Read every value below as a machine-learned estimate of what the stated method would give, not as a calculation or measurement. Some random noise has been added.

Q: What is the estimated HSE06 defect-pair binding energy (all species neutral, positive for attraction) for interstitial B directly beside C on the Mg sublattice in MgO (Fm-3m)? A: 5.85 eV.
The short answer is that the estimated HSE06 association energy (energy released on pairing, with all species neutral) for H occupying one O site and C occupying one Be site on neighbouring sites in wurtzite BeO is about 2.53 eV.
With exchange and correlation described by estimated r2SCAN+rVV10, the interfacial work of separation for Fe(110) deposited over N at 1/4 monolayer coverage on MnP-type NiGe(011) (remark: this method has passed no lab check, and failed one on pairs that react) is 2.52 J/m2.
In this work, the work of adhesion (energy per area to part the interface into relaxed surfaces, leaving the impurity where the energy is lower) for the Co(0001)-on-Y2SiO5(-111) (X2 oxyorthosilicate structure) interface carrying N at a coverage of 0.19 ML (remark: this method failed a lab check: a work of adhesion's change between two substrates) at the estimated r2SCAN+rVV10 level is 0.93 J/m2.
With exchange and correlation described by estimated HSE06, the pairwise binding energy for one Ru atom in an interstitial position and one Cl atom in place of a host C atom on neighbouring sites in 3C-SiC (remark: all defects neutral) is 2.78 eV.
Checked the estimated HSE06 neutral-pair binding energy for interstitial Cr directly beside the Se-on-C substitution in 4H-SiC and got 0.5 eV.
System: Pb on Si(110) with a single Ga atom replacing Si at the interface (remark: an idealized interface); functional: estimated r2SCAN; energy of segregation (dopant at the optimal interface site minus dopant in the semiconductor): about -0.8 eV.
With exchange and correlation described by estimated HSE06, the pair binding energy (neutral charge states, negative if unbound) for Zr at an interstitial site in the first coordination shell of Ca on the Si sublattice in silicon is 2.62 eV.
